Output of a DFT surrogate for materials that may not exist

La2Ir2Cu (space group Immm) by ML-r2SCAN => bulk modulus B 111 GPa
Na3BN2 (space group P21/c) by ML-r2SCAN+rVV10 => bulk modulus B 52 GPa
Ir5Zn9Al4Ti4Ba (space group P3m1, No. 156) by ML-r2SCAN => bulk modulus B 120 GPa
Pt2CrSe6 (space group C2/m) by ML-r2SCAN+rVV10 => bulk modulus B 44.9 GPa
RbAsSeS2 (space group Immm, No. 71) by ML-r2SCAN+rVV10 => bulk modulus B 15.5 GPa
Li4Cd3Ga (space group P-4m2) by ML-r2SCAN+rVV10 => bulk modulus B 42.8 GPa
GaIn5Mg6 (space group Cmmm, No. 65) by ML-r2SCAN => bulk modulus B 48.3 GPa
GaZn2IrSc4 (space group R-3m, No. 166) by ML-r2SCAN => bulk modulus B 102 GPa
V3SiGe2Br12 (space group Cmmm, No. 65) by ML-r2SCAN+rVV10 => bulk modulus B 20.5 GPa
SnMn3Sr6Se4O12 (space group R3m, No. 160) by ML-r2SCAN+U => bulk modulus B 75 GPa
C9H5AsS2 (space group P2_1/c, No. 14) by ML-r2SCAN+rVV10 => bulk modulus B 11.0 GPa
Be2AlNi2As3Pd5 (space group Pm) by ML-r2SCAN => bulk modulus B 150 GPa